Estimated by a model fitted to DFT

ML-predicted r2SCAN+rVV10 predicts that InSe(0001) (P6₃/mmc) deposited on P-AuBr(001) has a work of interfacial separation of 0.19 J/m2.